A fitted model's guesses for real and hypothetical materials (not simulated directly)

Rh(001)/corundum-type Ga₂O₃(0001) was studied in ML-r2SCAN+rVV10 (remark: this method failed a lab check), where its work of separation W_sep equals 1.68 J m-2.

CuAu(101)/C-terminated MoC(0001) was studied in ML-r2SCAN+rVV10 (remark: this method failed a lab check), where its work of separation W_sep equals 3.38 J m-2.

Within ML-r2SCAN+rVV10, Zr(0001)/B-terminated NbB₂(0001) (remark: this method failed a lab check) is found to have a work of separation W_sep of 5.90 J m-2.

Within ML-r2SCAN+rVV10, Y(0001)/CaWO₄(001) (remark: this method failed a lab check) is found to have a work of separation W_sep of 2.09 J m-2.

TiN(001) on Ti-ended Ti2GaC(0001) (211 MAX structure) was studied in ML-r2SCAN+rVV10 (remark: this method failed a lab check), where its work of separation W_sep equals 2.98 J m-2.

TiAl(101)/CaMoO₄(001) was studied in ML-r2SCAN+rVV10 (remark: this method failed a lab check), where its work of separation W_sep equals 1.80 J m-2.

Cr(110)/CdF₂(111) was studied in ML-r2SCAN+rVV10 (remark: this method failed a lab check), where its work of separation W_sep equals 1.64 J m-2.

Within ML-r2SCAN+rVV10, Au(001) on KMgF3(110) (cubic perovskite structure) (remark: this method failed a lab check) is found to have a work of separation W_sep of 0.47 J m-2.

Pd(111)/SnO2-terminated BaSnO₃(001) was studied in ML-r2SCAN+rVV10 (remark: this method failed a lab check), where its work of separation W_sep equals 1.77 J m-2.

Zr(0001)/TaN-terminated Ta₂N(11−21) was studied in ML-r2SCAN+rVV10 (remark: this method failed a lab check), where its work of separation W_sep equals 4.10 J m-2.

Ir(111)/WO₃(010) was studied in ML-r2SCAN+rVV10 (remark: this method failed a lab check), where its work of separation W_sep equals 0.66 J m-2.

Within ML-r2SCAN+rVV10, Mg(0001)/AlN(10−10) (remark: this method failed a lab check) is found to have a work of separation W_sep of 1.52 J m-2.

Within ML-r2SCAN+rVV10, Na(110)/LiCl(001) (remark: this method failed a lab check) is found to have a work of separation W_sep of 0.19 J m-2.

Pt3Sn(111) on Li-ended LiAlO2(101) (γ-LiAlO2 structure) was studied in ML-r2SCAN+rVV10 (remark: this method failed a lab check), where its work of separation W_sep equals 0.83 J m-2.

Within ML-r2SCAN+rVV10, Ag(001)/Ca-terminated CaTiO₃(010) (remark: this method failed a lab check) is found to have a work of separation W_sep of 0.74 J m-2.

Within ML-r2SCAN+rVV10, Cu(001)/Ga-terminated Ti₂GaC(0001) (remark: this method failed a lab check) is found to have a work of separation W_sep of 3.24 J m-2.